According to ML-r2SCAN, FrAm2F8 [P-6m2, No. 187] has a bulk modulus of 65 GPa.